Crystal, Theory, Remark, Electron injection barrier [eV]
"Si(001) covered by ScRh, with interfacial Ca", ML-r²SCAN with HSE06 band edges, this method failed a lab check, 0.25
Ir on GaN(0001), ML-r²SCAN with HSE06 band edges, this method failed a lab check, 1.99
GaN(0001) covered by CoAs, ML-r²SCAN with HSE06 band edges, this method failed a lab check, 0.79
LaSn3 on 6H-SiC(0001), ML-r²SCAN with HSE06 band edges, this method failed a lab check, 1.05
"Si(001) covered by YPt₂, with interfacial H", ML-r²SCAN with HSE06 band edges, this method failed a lab check, 0.48
InGaAs₂(001) covered by WC, ML-r²SCAN with HSE06 band edges, this method failed a lab check, -0.11
CdTe(001) covered by Hf₃Rh₅, ML-r²SCAN with HSE06 band edges, this method failed a lab check, 0.45
Ta5Si3 on CdZnTe2(110), ML-r²SCAN with HSE06 band edges, this method failed a lab check, 0.47
Ta2AlC on InAlP2(110), ML-r²SCAN with HSE06 band edges, this method failed a lab check, 0.74
diamond(111) covered by Hf₃Ge₂, ML-r²SCAN with HSE06 band edges, this method failed a lab check, 4.05
GaP(001) covered by Y₅Si₃, ML-r²SCAN with HSE06 band edges, this method failed a lab check, 0.86
AlP(110) covered by RhPb₂, ML-r²SCAN with HSE06 band edges, this method failed a lab check, 0.84
CaAl2 on ZnTe(001), ML-r²SCAN with HSE06 band edges, this method failed a lab check, 0.66
InAlP₂(001) covered by PdSn₃, ML-r²SCAN with HSE06 band edges, this method failed a lab check, 1.19
β-Ga₂O₃(100) covered by TiCo₃, ML-r²SCAN with HSE06 band edges, this method failed a lab check, 0.22
3C-SiC(001) covered by Nb₆C₅, ML-r²SCAN with HSE06 band edges, this method failed a lab check, 0.32
GdB6 on GaAs(001), ML-r²SCAN with HSE06 band edges, this method failed a lab check; 4f levels left out, 0.37
Si(001) covered by ReB₂, ML-r²SCAN with HSE06 band edges, this method failed a lab check, 0.48
"Si(111) covered by ScPd₃, with interfacial Pt", ML-r²SCAN with HSE06 band edges, this method failed a lab check, 0.60
Ta2C on Ge(110), ML-r²SCAN with HSE06 band edges, this method failed a lab check, 0.41
BP(001) covered by Hf₂Ga₃, ML-r²SCAN with HSE06 band edges, this method failed a lab check, 0.99
O-terminated diamond(001) covered by Ti₂Ga, ML-r²SCAN with HSE06 band edges, this method failed a lab check, 2.85
Nb4N5 on N-terminated diamond(110), ML-r²SCAN with HSE06 band edges, this method failed a lab check, 2.38
ZnO(0001̄) covered by Er, ML-r²SCAN with HSE06 band edges, this method failed a lab check; 4f levels left out, -0.10
6H-SiC(0001) covered by HfZn₂, ML-r²SCAN with HSE06 band edges, this method failed a lab check, 0.75
VIr3 on InGaAs2(110), ML-r²SCAN with HSE06 band edges, this method failed a lab check, -0.13
ScB12 on AlSb(001), ML-r²SCAN with HSE06 band edges, this method failed a lab check, 0.84
β-Ga₂O₃(001) covered by YPt₂, ML-r²SCAN with HSE06 band edges, this method failed a lab check, 0.11
Si(110) covered by NbSn₂, ML-r²SCAN with HSE06 band edges, this method failed a lab check, 0.50
ScZn12 on c-BN(001), ML-r²SCAN with HSE06 band edges, this method failed a lab check, 3.19
GaAs(110) covered by RhSn₂, ML-r²SCAN with HSE06 band edges, this method failed a lab check, 0.73
Ru2Si on 4H-SiC(000-1), ML-r²SCAN with HSE06 band edges, this method failed a lab check, 1.28